Estimates from a network trained on simulations for possibly hypothetical materials (not first-principles results):

| compound | symmetry | case | functional | ΔH_sol (elemental solute reference) [eV] |
|---|---|---|---|---|
| Y | Fm-3m | dilute V solute | ML-DFT (r2SCAN) | 0.9 |
| Ho | P63/mmc | dilute Sb solute | ML-DFT (r2SCAN) | -2.1 |
| bcc Co | - | dilute solid solution of rhodium | ML-DFT (r2SCAN) | 0.3 |
| Ta | Im3̄m, cubic | dilute solid solution of copper | ML-DFT (r2SCAN) | 0.7 |
| W | Im3̄m, cubic | dilute solid solution of silver | ML-DFT (r2SCAN) | 2.7 |
| Sn | I4₁/amd, tetragonal | dilute solid solution of silicon | ML-DFT (r2SCAN) | 0.9 |
| Mn | I4̄3m, cubic | dilute solid solution of gold | ML-DFT (r2SCAN) | -0.4 |